These calculated values have been blurred a little, so none is exact

approximate r2SCAN run on ordered crystalline ZnGaInO₄ (P2/m, monoclinic), interstitial gold diffusion, q=+1 (remark: r2SCAN's barrier changed by +0.31 eV from the smaller supercell to the larger, so it may not be converged in the cell's size) finished: migration barrier (along [0 1 0]) = 1.49 eV